Output of a DFT surrogate for materials that may not exist:

formula  space group  method  hydrostatic pressure coefficient of the energy gap [meV/GPa]
triclinic S24H36Br3NO2  #1  ML-r2SCAN+rVV10  -26
rhombohedral Re2O13Cr2  #161  ML-r2SCAN+rVV10  -25
triclinic K3ReO2C4N4  #2  ML-DFT (r2SCAN)  -29
monoclinic TiCrAlS4  #8  ML-DFT (r2SCAN)  -14
tetragonal HfMnF6  #139  ML-r2SCAN+U  -71
monoclinic Nb2TiO7  #14  ML-DFT (r2SCAN)  17
monoclinic Sc2CaF8  #9  ML-DFT (r2SCAN)  30
triclinic CrMn2SbS6  #2  ML-r2SCAN+rVV10  -32
tetragonal Cd3Cs2TeSe3  #132  ML-r2SCAN+rVV10  60
monoclinic Pd2P2O7  #15  ML-DFT (r2SCAN)  23
monoclinic Ga8Ca8O19  #8  ML-DFT (r2SCAN)  34
monoclinic Cu6TlRbSe2S2  #4  ML-DFT (r2SCAN)  -33
K2Rb4Ni9F24  R3  ML-DFT (r2SCAN)  9
BiPS4  P21/c  ML-DFT (r2SCAN)  -67
monoclinic RuSO4  #15  ML-r2SCAN+rVV10  12
rhombohedral SnCdF6  #148  ML-DFT (r2SCAN)  3
monoclinic Sr3C2As4  #14  ML-r2SCAN+rVV10  -50
cubic ordered InAs0.875P0.125  #216  ML-r2SCAN+rVV10  86
P3H26Pt3C23N5Cl3  P-1  ML-r2SCAN+rVV10  -61
cubic FeLiAg2F6  #225  ML-r2SCAN+U  -29
trigonal Ca2SrSe3  #164  ML-r2SCAN+rVV10  -48
trigonal Tl2Y2CaSiSe7  #143  ML-r2SCAN+rVV10  -135
tetragonal TiGaBiS5  #99  ML-r2SCAN+rVV10  -48
monoclinic AlScNiS4  #9  ML-r2SCAN+rVV10  -26